ML estimates (not simulated directly)

* Gd2BiO2(001)/tetragonal zirconia(001): ML-r2SCAN+rVV10 (remark: this method failed a lab check) work of separation 2.12 J/m²